Predictions of a model fitted to DFT (not calculations):

Formula  Symmetry  Theory  Mean electron mass [electron masses]
InRh3F12  R3  ML-r2SCAN meta-GGA  3.4
Sn(VO)2(PO4)2  C2  ML-r2SCAN+U  5.8
ScFe2CoO6  P-3c1  ML-r2SCAN meta-GGA  6.6
CsK3Cu2P2  Pm  ML-r2SCAN+rVV10  0.42
SrSnS3  R-3  ML-r2SCAN meta-GGA  0.63
SrScF5  Immm  ML-r2SCAN meta-GGA  4.3
Na3Sr4Mn7Cr6O34  P6_3mc  ML-r2SCAN+U  11.5
Na2InPb2Cl7  Imm2  ML-r2SCAN+rVV10  0.68
K2B2Se3O10  Pnma  ML-r2SCAN meta-GGA  3.2
LiSrMnF6  C2/c  ML-r2SCAN+U  21.5
CaSiP2  I-42d  ML-r2SCAN+rVV10  0.58
Ga3AsS3  Pc  ML-r2SCAN meta-GGA  0.216